ML estimates for materials that may not exist (not calculations)

Compound & Space group & Case & Functional & Remark & Trap level Et − Ev (0/−) [eV] \\
\hline
orthorhombic GaAlN₂ & Pmc2₁, No. 26 & hafnium atom occupying an aluminum lattice site (Hf_Al) & ML-HSE06 hybrid DFT & further charges may be stable & 4.53 \\
SiC & F-43m & Co on Si's site & ML-r2SCAN with HSE06 band edges & further charges may be stable & 1.77 \\
monoclinic In₆Se₇ & P2₁/m, No. 11 & antimony atom occupying a selenium lattice site (Sb_Se) & ML-r2SCAN+rVV10 with HSE06 band edges & further charges may be stable & 0.00 \\
BaP3 & C2/m & Ge on P's site & ML-r2SCAN+rVV10 with HSE06 band edges & further charges may be stable & 0.41 \\